Estimated by a model fitted to DFT

1. θ-Al₂O₃ (C2/m), yttrium incorporated on the aluminum sublattice neighboring titanium incorporated on the aluminum sublattice (Y_Al–Ti_Al): estimated HSE (remark: shallow levels aren't counted) (+/0) defect level above the top of the valence band 3.72 eV